{"formula": "monolayer MoSe2–TiO2 interface", "xc": "ML-r2SCAN with hybrid band edges", "remark": "a learned potential made the glass; this method failed a lab check", "conduction band lineup (TiO2 measured from MoSe2) [eV]": -0.04}
{"formula": "Pb2Hf5NbN8 (lead hafnium niobium nitride)", "sg": "I4/mmm, no. 139", "case": "(001) surface", "xc": "an ML model of the study of adsorption in HSE06 (starting from r2SCAN's structures)", "adsorption energy E_ads of O at the HSE06 level [eV]": 1.29}
{"formula": "Ru(0001) contact to monolayer SnSe2", "xc": "ML-r2SCAN+rVV10", "work of adhesion W_adh for rigid separation [J/m^2]": 5.22}
{"formula": "amorphous Ta58Si22O14Mg6 oxide", "xc": "ML-r2SCAN with HSE06's shift", "remark": "a learned potential made the glass; this method failed a lab check", "predicted Tauc-plot optical bandgap [eV]": 4.80}
{"formula": "Co2Si/Ga2AsSb(110) Schottky contact", "xc": "ML-r2SCAN with HSE06 band edges", "remark": "this method failed a lab check", "electron barrier height [eV]": 0.02}
{"formula": "Nb3As (niobium arsenide)", "sg": "P4_2/n, no. 86", "case": "(001) surface", "xc": "an ML model of the study of adsorption in HSE06+D4 (starting from r2SCAN's structures)", "ΔE_ads of H (HSE06-D4) [eV]": -1.30}
{"formula": "Ti-Ir-Zn compound Ti4IrZn", "sg": "P4/mmm, no. 123", "xc": "ML-DFT (r2SCAN)", "room-temperature resistivity [micro-ohm cm]": 30.0}
{"formula": "RbCu2BiO4 (rubidium copper bismuth oxide)", "sg": "I-42m, no. 121", "xc": "ML-TASK", "predicted bandgap energy [eV]": 0.97}
{"formula": "Ra2Bi2O5", "sg": "P21/c", "case": "(100) surface", "xc": "an ML model of the study of adsorption in HSE06 (starting from r2SCAN's structures)", "adsorption energy E_ads of NH3 calculated with the HSE06 hybrid functional [eV]": -0.49}
{"formula": "amorphous Hf62B29Nb9", "xc": "ML-DFT (r2SCAN)", "remark": "a learned potential made the glass; the modulus is about 15% above a fully relaxed glass's", "elastic modulus [GPa]": 138}
{"formula": "Fe3Hf on amorphous HfO2", "xc": "ML-DFT (r2SCAN)", "remark": "a learned potential made the glass; this method failed a lab check", "effective work function of the metal on the dielectric [eV]": 3.77}
{"formula": "Zr(0001) deposited on PtSi(210) (MnP structure)", "xc": "ML-r2SCAN+rVV10", "remark": "this method failed a lab check", "ideal work of separation [J/m^2]": 3.86}
{"formula": "TiAl/Si(001) Schottky contact, with As segregation", "xc": "ML-DFT (r2SCAN)", "interface energy E_int [J/m^2]": 0.44}
{"formula": "La4Zr3O12 (lanthanum zirconium oxide)", "sg": "P1, no. 1", "case": "Np_La center, Δμ at the growth limit of lowest defect ΔHf", "xc": "ML-r2SCAN with HSE06 band edges", "remark": "further charges may be stable", "formation energy ΔEf with the Fermi level at the center of the bandgap [eV]": -0.03}
{"formula": "amorphous IGTO (Ga:In:Sn = 55:38:7)", "xc": "ML-r2SCAN+rVV10", "remark": "a learned potential made the glass", "formation energy per atom [eV atom⁻¹]": -1.90}
{"formula": "Na2ZrTeO6", "sg": "R3, no. 146", "xc": "ML-DFT (r2SCAN)", "total (electronic + ionic) dielectric constant": 11.2}
{"formula": "amorphous Hf85Al13Zr2 oxide", "xc": "ML-r2SCAN+rVV10", "remark": "a learned potential made the glass", "formation energy per atom [eV atom⁻¹]": -3.68}
{"formula": "amorphous bismuth barium oxide (Ba/(Bi+Ba) = 0.26)", "xc": "ML-r2SCAN+rVV10", "remark": "a learned potential made the glass", "formation energy per atom [eV atom⁻¹]": -1.65}
{"formula": "KF (potassium fluoride)", "sg": "Pm-3m, no. 221", "xc": "ML-r2SCAN+rVV10", "effective mass of electrons [mₑ]": 0.54}
{"formula": "two-layer RuS2 (3R polytype)", "xc": "ML-r2SCAN+rVV10", "remark": "this method failed a lab check", "W_sep [J/m^2]": 0.445}
{"formula": "P4/nmm LaOF(001) on C2/m Al2O3(100)", "xc": "ML-r2SCAN+rVV10 with HSE06 band edges", "valence band lineup (LaOF measured from Al2O3) [eV]": 0.43}
{"formula": "Fe-Ir-Al compound Fe3Ir4Al", "sg": "Pmmm, no. 47", "xc": "ML-DFT (r2SCAN)", "free-carrier plasma frequency [eV]": 3.55}
{"formula": "Zr2Ti2NSb2", "sg": "I4/mmm", "xc": "ML-DFT (r2SCAN)", "free-carrier plasma frequency [eV]": 2.68}
{"formula": "orthorhombic Rh2S3(100)/tetragonal TlInTe2(100) stack, fit 2", "xc": "ML-r2SCAN+rVV10 with HSE06 band edges", "valence band lineup (Rh2S3 measured from TlInTe2) [eV]": 0.03}
{"formula": "amorphous P59Ni26Bi15 oxide", "xc": "ML-DFT (r2SCAN)", "remark": "a learned potential made the glass", "low-frequency dielectric constant": 8.3}
{"formula": "amorphous tantalum silicon zirconium aluminum oxide (Si/(Ta+Si+Zr+Al) = 0.35, Zr/(Ta+Si+Zr+Al) = 0.27, Al/(Ta+Si+Zr+Al) = 0.03)", "xc": "ML-DFT (r2SCAN)", "remark": "a learned potential made the glass", "low-frequency dielectric constant": 11.6}
{"formula": "Os-Ir-Al compound Os3Ir7Al11", "sg": "R3m, no. 160", "xc": "ML-DFT (r2SCAN)", "free-carrier plasma frequency [eV]": 4.20}
{"formula": "AgBiAs", "sg": "R3m", "xc": "ML-hybrid DFT (HSE06)", "predicted bandgap energy [eV]": 0.00}
{"formula": "Bi2S3", "sg": "C2/m", "case": "interstitial Li", "xc": "ML-r2SCAN+rVV10 with HSE06 band edges", "remark": "further charges may be stable", "trap level Et − Ev (1+/0) [eV]": 1.38}
{"formula": "MnMoO4 (manganese molybdenum oxide)", "sg": "P2/c, no. 13", "case": "(110) surface, from the bulk band edges", "xc": "ML-r2SCAN+U", "VBM depth below vacuum [eV]": 7.02}
{"formula": "Si2Te2IrRh(20-1) surface", "sg": "Cm, no. 8", "xc": "an ML model of the study of adsorption in HSE06+D4 (starting from r2SCAN's structures)", "ΔE_ads(CO) at the HSE06-D4 level [eV]": -1.54}
{"formula": "LaSb", "sg": "Fm-3m", "case": "Sb and La on each other's sites, charge: 0", "xc": "ML-r2SCAN+rVV10", "site-exchange energy for two neighboring atoms [eV]": 7.48}